rhombohedral ScZrTa₄N₄ (R3̄m) was studied in ML-r2SCAN, where its estimated bandgap energy equals 0.00 eV.

Within ML-r2SCAN, CrP2S6 (Fdd2) is found to have a G-modulus of 11.5 GPa.

amorphous ZrO₂ covered by Ag₃Al was studied in ML-r2SCAN (remark: a learned potential made the glass), where its ideal work of separation with unrelaxed surfaces equals 1.16 J/m2.

Within ML-r2SCAN+rVV10 with HSE06 band edges, CeO₂ (111) with a Cr (110) overlayer is found to have an n-type Schottky barrier height of 0.61 eV.

P-3m1 HfTe2(0001) on P63/mmc InSe(0001), fit 2 was studied in ML-r2SCAN+rVV10 (remark: this method failed a lab check), where its work of separation equals 0.24 J/m2.

A (201) slab of tetragonal NaAlMo₂O₈ (P4/nnc) was studied in ML-r2SCAN, where its surface energy equals 0.40 J/m2.

In6WO12 (P-4) was studied in ML-r2SCAN, where its average electron effective mass equals 0.28 m_0.

Within ML-r2SCAN+rVV10, 1L-MoS₂ supported on Co (0001) is found to have a work of separation without relaxation of 1.32 J/m2.